Approximate values from a learned model for real and hypothetical materials.

Within ML-r2SCAN, from the Fermi surface, Ni$_{4}$Zn$_{7}$Ti$_{5}$Y$_{8}$Li$_{2}$ (C222$_{1}$) is found to have an average Drude plasma frequency of 1.6 eV.

Within ML-r2SCAN+rVV10 with HSE06 band edges, F-43m CdTe(110) on P63/mmc InSe(0001) is found to have an E$_{v}$(CdTe) - E$_{v}$(InSe) of 0.3 eV.

Within ML-DFT-r2SCAN, PtGe$_{5}$O$_{12}$ (100) (Cmmm) is found to have an IP of 7.6 eV.

Within ML-DFT-r2SCAN, Cu$_{4}$SrSi$_{3}$ (P4/mmm) is found to have a bulk modulus K of 99 GPa.

Fe$_{2}$Zn$_{3}$Sr$_{6}$F$_{26}$ (P4$_{2}$/mnm) was studied in ML-r2SCAN+U, where its hole effective mass m$_{p}$* equals 11 m_0.

Within ML-r2SCAN+U, Sn$_{2}$MgSrO$_{6}$ (P4$_{2}$/nmc) is found to have an elastic shear modulus of 94 GPa.

Within ML-r2SCAN+rVV10, amorphous Te$_{56}$S$_{26}$P$_{12}$Si$_{6}$ (remark: a learned potential made the glass) is found to have an energy of formation of 0.0 eV atom⁻¹.

IrY$_{3}$Sr$_{7}$O$_{21}$ (P1) was studied in ML-DFT-r2SCAN, where its effective mass of electrons equals 16 m_0.